ML estimates for real and hypothetical materials (not first-principles results):

* rhombohedral Dy6Co5Sb3O20 (R3c): ML-r2SCAN+U (remark: 4f moments left out) magnetic moment per atom 0.001 Bohr magnetons per atom